Surrogate-model predictions

cubic aluminum(100) on cubic LaZn(111) was studied in ML-r2SCAN+rVV10, where its W_sep equals 2.19 J m-2.
orthorhombic scandium monosilicide (010) on hexagonal molybdenum mononitride (10-11) was studied in ML-r2SCAN+rVV10, where its W_sep equals 2.69 J m-2.
hexagonal SrPd5(0001) on rhombohedral strontium orthovanadate (0001) was studied in ML-r2SCAN+rVV10 (remark: this method failed a lab check: work of separation), where its W_sep equals 1.34 J m-2.
Within ML-r2SCAN+rVV10, the cobalt(0001)–B-ended hafnium diboride (0001) interface (remark: this method has passed no lab check, and failed one on pairs that react) is found to have a W_sep of 5.09 J m-2.
Within ML-r2SCAN+rVV10, P-3m1 Ag2BaS2(10-11) on Fm-3m CsF(100) is found to have a W_sep of 0.48 J m-2.
cubic lanthanum tristannide (100) on hexagonal aluminum nitride (10-10) was studied in ML-r2SCAN+rVV10 (remark: this method failed a lab check: work of separation), where its W_sep equals 1.98 J m-2.
Within ML-r2SCAN+rVV10, Fm-3m Rb2Te(111) on Pnma BaI2(001) is found to have a W_sep of 0.27 J m-2.
orthorhombic CaAg(010) on orthorhombic aluminum tetraoxycarbide (010) was studied in ML-r2SCAN+rVV10 (remark: this method failed a lab check: work of separation), where its W_sep equals 0.93 J m-2.